Machine-learning estimates, not calculations

Crystal	Method	W_sep [J m-2]
TaP(103) [I41md] grown on Ni(100) [Fm-3m]	ML-predicted r2SCAN+rVV10	3.92
Tm(10-10) [P63/mmc] grown on ZrS(001) [P4/nmm]	ML-predicted r2SCAN+rVV10	1.86